Estimates, from a fitted model

Columns: ML-estimated electron effective mass [m₀]; ML-estimated volume per atom V₀ [Å^3]; ML-estimated bandgap [electron-volts]
ClCoI3: 5.8, 33.2, 1.82
Rb4MgP2: 0.270, 38.8, 1.25
In0.57Ga0.43P: 0.100, 23.1, 1.87
Cd2Si [Fm-3m]: 0.162, 21.9, 0.53
HfCaH2O4: 0.73, 10.66, 5.76
NaTm(SO4)2: 2.08, 12.55, 7.36
Ga5Ag5Te2S8: 0.161, 22.8, 2.26
PrSbSe4: 0.478, 27.0, 1.11
Zr3SnS6: 0.79, 22.9, 0.89
Sr0.92Cd0.08Se: 0.403, 29.7, 3.52
CoB2S4: 4.38, 15.04, 2.01
V2ZnI2O9: 3.95, 14.45, 2.20
HfSnSe3 [Pnma]: 0.62, 26.1, 0.99
ZnCd2Sb2S6: 0.496, 23.3, 2.03